Estimates for ideal, clean interfaces

crystal; functional; remark; result
Ag(100)/YB12(111) stack; ML-estimated r2SCAN+rVV10; -; work of separation per unit area 2.43 J/m2
Fm-3m Cu(100) on P42/mnm ZnSb2O6(100); ML-estimated r2SCAN+rVV10; this method failed a lab check: work of separation; work of separation per unit area 1.7 J/m2
MgS(100)/Cu2HgGeS4(110) stack; ML-estimated r2SCAN+rVV10; -; work of separation per unit area 0.37 J/m2
Zr(0001) on TiAl-ended Ti3AlN(001) (antiperovskite structure); ML-estimated r2SCAN+rVV10; this method has passed no lab check, and failed one on pairs that react; interface separation energy 3.48 J/m2